Surrogate-model predictions

[surrogate r2SCAN+rVV10] Im-3m Na(100) on Pnma SrHfO3(101) (remark: this method failed a lab check: work of separation): work of separation = 0.94 J/m²